ML estimates for known or invented materials:

Crystal; Method; Interface energy per unit area [J m⁻²]
VPt on ZnO(000-1); ML-DFT-r2SCAN; -0.66